Properties predicted by machine learning for real and hypothetical materials (not calculations).

Calculations on ZnMgSeO (#156) with ML-r2SCAN meta-GGA yield a hole polaron binding energy of 87 meV.
With ML-r²SCAN with spin–orbit coupling, we obtain for Sr2CaAl2Te9Pb4 (P1) a CB spin-splitting coefficient α of 0.957 eV Å.